crystal & space group & method & vibrational free energy at 1000 K [meV per atom] \\
\hline
Tb10TeS3Br6O20 & P-1 & ML-r2SCAN & -286 \\
Cd2Sn2SbP3 & C2 & ML-r2SCAN+rVV10 & -415 \\
AlVO3 & Cmcm & ML-r2SCAN+U & -134 \\
Ba3LaCuAs4 & P21/c & ML-r2SCAN & -498 \\
AlGa3 & I4/mmm & ML-r2SCAN & -470 \\
Sn5Se8 & R-3m & ML-r2SCAN & -494 \\
Tm2Sc2SiPt2O12 & P4122 & ML-r2SCAN & -184 \\
SrC3O3Cl & I-43m & ML-r2SCAN+rVV10 & -174 \\
Cr2P & Fddd & ML-r2SCAN & -281 \\
CsHfSe3 & P-1 & ML-r2SCAN+rVV10 & -514 \\
Ca2VN3 & C2/c & ML-r2SCAN & -210 \\
Zn2Mn2Ga2O9 & P-3c1 & ML-r2SCAN+U & -186 \\
Cu4Nb2O9 & P-3c1 & ML-r2SCAN+U & -233 \\
SiScP2S6 & Fdd2 & ML-r2SCAN & -299 \\
NaNH2 & I-4 & ML-r2SCAN & -70 \\
MnScN2 & P-4b2 & ML-r2SCAN & -192 \\